Estimates, from a fitted model

For each compound: ML-estimated lattice constant a [Å]; ML-estimated volume per atom [Å³/atom]; ML-estimated formation enthalpy [eV per atom]; ML-estimated Young's modulus [GPa]
Ga$_{2}$CoPd (Pm$\bar{3}$m) = 3.934 13.16 -0.50 140
YGa3Pd2 (P6/mmm) = 5.677 17.25 -0.79 146
Ce21Co8P7N12 (Fm-3m) = 7.14 18.12 -1.4 136
Ni0.99Co0.01P0.84As0.15Bi0.01S (P213) = 6.58 14.55 -0.44 157
La$_{4.6}$Ce$_{0.4}$Sn$_{3}$I (P6$_{3}$/mcm) = 10.02 32.0 -1.0 68
O7Ru2Lu2 (Fd-3m) = 10.58 11.60 -2.5 227
YInGeO5 (P31) = 9.25 13.03 -2.6 153
Ag$_{0.01}$Cu$_{0.99}$O (Fm$\bar{3}$m) = 4.655 10.22 -0.77 93
Lu$_{12}$Mn$_{1.9}$Ge$_{3.1}$ (I4/mmm) = 9.28 24.4 -0.49 103
Al$_{2.22}$Ga$_{0.78}$Ni$_{2}$ (P$\bar{3}$m1) = 4.148 13.73 -0.57 217
Ce$_{3}$IrBr$_{3}$ (I4$_{1}$32) = 12.63 30.4 -1.6 45.2
K$_{3}$HCO$_{3}$ (R$\bar{3}$c) = 8.94 16.45 -1.6 29.8
Sb$_{1.98}$Bi$_{0.02}$Se$_{3}$ (R$\bar{3}$m) = 4.088 26.9 -0.24 50
L12 MgAl$_{3}$ = 3.884 17.99 -0.04 74
Cu$_{0.921}$Li$_{0.08}$Ga$_{4.386}$Se$_{8.613}$ (P$\bar{4}$2m) = 5.616 24.1 -0.68 57
Ba2Y2MgO6 (R-3m) = 5.571 15.32 -3.4 161